Machine-learning estimates, not calculations

compound, theory, remark, ideal work of separation (W_sep) [J/m2]
P4/nmm LaOF(100) on I4/mmm Ba2SnO4(001), surrogate r²SCAN+rVV10, -, 0.6
Fe3Al2Si4(001) on tetragonal YSi2(103), surrogate r²SCAN+rVV10, -, 2.8
ScSe(100) on InSbS3(001), surrogate r²SCAN+rVV10, this method failed a lab check: work of separation, 0.7
P63/mcm Zr5Ge3(10-10) on R-3c GaF3(10-14), surrogate r²SCAN+rVV10, this method failed a lab check: work of separation, 2.8
I4/mcm Zr2Si(101) on Fm-3m Mg2Sn(111), surrogate r²SCAN+rVV10, this method failed a lab check: work of separation, 1.8
P3112 V6C5(0001) on R-3m LiPb(10-11), surrogate r²SCAN+rVV10, -, 1.7
HfTe2(0001) on KI(100), surrogate r²SCAN+rVV10, this method failed a lab check: work of separation, 0.2
R-3m Y2C(0001) on P3121 IrGe4(0001), surrogate r²SCAN+rVV10, -, 3.2